Output of a DFT surrogate for known or invented materials.

Within ML-r²SCAN+rVV10 with HSE06 band edges, single-layer SnSe/Pd(100) (remark: this method failed a lab check) is found to have a φBn of 0.62 eV.
Within ML-r²SCAN+rVV10 with HSE06 band edges, single-layer HfSe2/VTe2 (remark: this method failed a lab check) is found to have a φBn of 0.27 eV.
single-layer WSe2/TaN(100) was studied in ML-r²SCAN+rVV10 with HSE06 band edges (remark: this method failed a lab check), where its φBn equals 0.44 eV.
single-layer MoTe2/ZrSiSe was studied in ML-r²SCAN+rVV10 with HSE06 band edges (remark: this method failed a lab check), where its φBn equals 1.16 eV.
monolayer MoSSe (S side down) on PdBi2 was studied in ML-r²SCAN+rVV10 with HSE06 band edges (remark: this method failed a lab check), where its φBn equals 0.19 eV.
single-layer SnS2/RhTe2 was studied in ML-r²SCAN+rVV10 with HSE06 band edges (remark: this method failed a lab check), where its φBn equals 0.29 eV.
Within ML-r²SCAN+rVV10 with HSE06 band edges, single-layer α-In2Se3 (octahedral In down)/Ir(110) (remark: this method failed a lab check) is found to have a φBn of -0.27 eV.
monolayer antimonene on Fe(100) was studied in ML-r²SCAN+rVV10 with HSE06 band edges (remark: this method failed a lab check), where its φBn equals 0.95 eV.
single-layer HfSe2/Ir(111) was studied in ML-r²SCAN+rVV10 with HSE06 band edges (remark: this method failed a lab check), where its φBn equals 0.43 eV.
single-layer PtSe2/ZrC(100) was studied in ML-r²SCAN+rVV10 with HSE06 band edges (remark: this method failed a lab check), where its φBn equals 0.49 eV.
single-layer HfS2/CoSi2(110) was studied in ML-r²SCAN+rVV10 with HSE06 band edges (remark: this method failed a lab check), where its φBn equals 0.35 eV.
Within ML-r²SCAN+rVV10 with HSE06 band edges, single-layer PdSe2/Cu(110) (remark: this method failed a lab check) is found to have a φBn of 0.87 eV.
single-layer MoSSe (Se side down)/Sb(01-12) was studied in ML-r²SCAN+rVV10 with HSE06 band edges (remark: this method failed a lab check), where its φBn equals 0.71 eV.
single-layer Bi2Te3/PtTe2 was studied in ML-r²SCAN+rVV10 with HSE06 band edges (remark: this method failed a lab check), where its φBn equals -0.56 eV.
monolayer MoSi2N4 on Pd(100) was studied in ML-r²SCAN+rVV10 with HSE06 band edges (remark: this method failed a lab check), where its φBn equals 0.50 eV.
monolayer PdSe2 on Pb(110) was studied in ML-r²SCAN+rVV10 with HSE06 band edges (remark: this method failed a lab check), where its φBn equals 0.66 eV.